Machine-learning estimates, not calculations

Q: What does ML-HSE06 give for C-site N with an adjacent C vacancy [-2] in SiC (3C)?
A: The migration barrier is 3.85 eV.

Q: What does ML-estimated HSE06 give for nickel migration by the interstitial mechanism in ZrO2 [P42/nmc] (tetragonal, charge +2)?
A: The migration barrier is 2.27 eV.